{"compound": "Sn", "space_group": "I41/amd", "system": "dilute Ge solute", "method": "ML-r2SCAN", "heat of solution from its element [eV]": 0.47}
{"compound": "Fm-3m Co2MnSi(110) on P-421m AgYTe2(001)", "method": "ML-r2SCAN+rVV10 with HSE06 band edges", "remark": "this method failed a lab check", "electron barrier [eV]": 0.49}
{"compound": "PbSnO₃/BaTi₀.₇₅Zr₀.₂₅O₃ interface on a (001) BiGa₀.₇₅In₀.₂₅O₃ substrate", "method": "an ML model of a dielectric-dependent hybrid + SOC", "remark": "this method failed a lab check", "hole barrier from the first layer into the second [eV]": 0.60}
{"compound": "largely disordered BeW gate electrode on a-ZrO₂", "method": "ML-r2SCAN", "remark": "a learned potential made the glass; this method failed a lab check", "effective work function [eV]": 3.89}
{"compound": "MoSbSn", "space_group": "Fddd", "method": "ML-r2SCAN", "plasma frequency [eV]": 2.78}
{"compound": "CdMn₂O₆U", "space_group": "R3", "method": "ML-HSE06", "predicted band gap [eV]": 2.51}
{"compound": "TaO₂(100) (P4₂/mnm)/MgB₄(100) (Pnma)", "method": "ML-r2SCAN+rVV10 with HSE06 band edges", "remark": "this method failed a lab check", "electron barrier [eV]": 1.06}
{"compound": "Al₂B₃Li₅Se₁₀", "space_group": "Amm2", "method": "ML-r2SCAN+rVV10", "remark": "without LO-TO splitting", "highest zone-center phonon frequency [cm-1]": 740}
{"compound": "C2/m Pt3Si(11-1) on Cmcm Gd3NbO7(010)", "method": "ML-r2SCAN+rVV10 with HSE06 band edges", "remark": "this method failed a lab check; 4f levels left out", "electron barrier [eV]": 2.03}
{"compound": "C₁₀H₁₂O₁₄Ho₂", "space_group": "P1̄", "method": "ML-HSE06", "remark": "4f levels left out", "predicted band gap [eV]": 5.38}
{"compound": "amorphous Sb82Sc18 oxide", "method": "ML-r2SCAN", "remark": "a learned potential made the glass", "predicted gap with tail states [eV]": 2.59}
{"compound": "Ra2ZnO3", "space_group": "Cmc21", "system": "Zn on Ra's site, in the growth that favours it most", "method": "ML-r2SCAN with HSE06 band edges", "remark": "further charges may be stable", "formation energy with Fermi level in mid gap [eV]": 1.41}
{"compound": "Au₃B₂₈IrY₁₂", "space_group": "Cmcm", "system": "(110) slab", "method": "ML-PBEsol", "work function [eV]": 3.72}
{"compound": "Im-3m Nb(100) on Pbca ZnAs(001)", "method": "ML-r2SCAN+rVV10 with HSE06 band edges", "remark": "this method failed a lab check", "electron barrier [eV]": 0.75}
{"compound": "Ni₂₂O₃₆Ti₂V₅", "space_group": "P1", "method": "ML-PBEsol+U", "static dielectric constant": 16.1}
{"compound": "PdTi₄", "space_group": "Imma", "system": "(100) slab", "method": "ML-r2SCAN", "work function [eV]": 3.92}